Approximate values: calculated results with some random noise added.

For reference, the approximate r2SCAN+rVV10 with HSE06 band edges n-type Schottky barrier height for single-layer palladium disulfide/tungsten disilicide (110) (remark: the sheet didn't stay whole; this method failed a lab check: a barrier's change between two contacts, against spectra) is about 0.30 eV.
For reference, the approximate r2SCAN with hybrid band edges conduction band offset of P0.7Hf0.3O2.35 with respect to 4H-SiC for a-P0.7Hf0.3O2.35 deposited on 4H-SiC (remark: a learned potential made the glass; this method failed a lab check: barrier for electrons) is about 3.3 eV.
For an YPt3 (100)/AgIn5Se8 (001) Schottky contact (remark: this method failed a lab check: a barrier's change between two metals on one substrate), the n-type Schottky barrier height expected from approximate r2SCAN+rVV10 with HSE06 band edges is about 1.06 eV.
Using approximate r2SCAN with HSE06 band edges, we find that the n-type Schottky barrier height for a cobalt distannide contact on zinc selenide (001) (remark: this method failed its lab check) is about 1.02 eV.
